Surrogate-model predictions (not simulated directly):

Formula & Space group & Method & Remark & Predicted band gap [eV] \\
\hline
PtNi$_{9}$ & P$\bar{4}$m2 & ML-r²SCAN & - & 0.00 \\
Fe2Cu3Ge2Pt9 & P4/mmm & ML-r²SCAN & - & 0.00 \\
LuCsTe$_{2}$O$_{8}$ & Pbcn & ML-r²SCAN & - & 2.53 \\
AuV$_{6}$As & Pm$\bar{3}$ & ML-r²SCAN & - & 0.00 \\
Mg6Ti8N7 & P-3m1 & ML-r²SCAN & - & 0.00 \\
NbTlCoMo$_{2}$O$_{15}$N$_{3}$ & P$\bar{1}$ & ML-r2SCAN+U & - & 2.45 \\
OsSm$_{3}$S$_{2}$ & C2/m & ML-r²SCAN & 4f levels left out & 0.00 \\
W$_{2}$HgSe$_{2}$S$_{2}$ & P6$_{3}$/mmc & ML-r²SCAN & - & 0.81 \\